Machine-learning estimates, not calculations

When a film of PdCu₃(111) on hexagonal CdSe(0001)A is calculated with ML-predicted r2SCAN+rVV10 (remark: this method failed a lab check: work of separation), the interfacial work of separation is 1.08 J/m².

We ran ML-predicted r2SCAN+rVV10 on a film of TiRu(111) on InP(111)A (remark: this method failed a lab check: work of separation) and found that its interfacial work of separation is 3.43 J/m².

We ran ML-predicted r2SCAN+rVV10 on a film of K₃Bi(0001) on InAs(110) and found that its interfacial work of separation is 0.37 J/m².

We ran ML-predicted r2SCAN+rVV10 on a film of Sm(0001) on YB₄(100) and found that its interfacial work of separation is 2.81 J/m².

We ran ML-predicted r2SCAN+rVV10 on a film of HfN(100) on rhombohedral MoS₂(0001) (remark: this method failed a lab check: work of separation) and found that its interfacial work of separation is 1.24 J/m².

When Fm-3m Co2MnGe(100) on P63/mmc YSF(10-10) is calculated with ML-predicted r2SCAN+rVV10 (remark: this method failed a lab check: work of separation), the interfacial work of separation is 1.18 J/m².

We ran ML-predicted r2SCAN+rVV10 on Cd(0001) bonded to Ta₂C(01−11) (anti-CdI2 structure) (remark: this method has passed no lab check, and failed one on pairs that react) and found that its interfacial work of separation is 2.03 J/m².

We ran ML-predicted r2SCAN+rVV10 on a film of MoGe₂(100) on CrI₃(0001) (remark: this method failed a lab check: work of separation) and found that its interfacial work of separation is 0.43 J/m².